Compound, Symmetry, Functional, Result
Cu₃AuN, "P4₂/mmc, no. 131", ML-r2SCAN, √⟨v_F²⟩ 5.48 ×10⁵ m/s
SrSeS₃, "Pna2₁, no. 33", ML-r²SCAN+rVV10 shifted to the HSE06 gap, 589 nm refractive index 2.92